Estimates for ideal, clean interfaces

Fm-3m HfB12(111) on C2/m TaSb2(001)
functional: ML-r2SCAN+rVV10
work of separation: 4.25 J m⁻²

wolframite InNbO₄(110)/cubic ZnS(110) stack
functional: ML-r2SCAN+rVV10
work of separation: 1.15 J m⁻²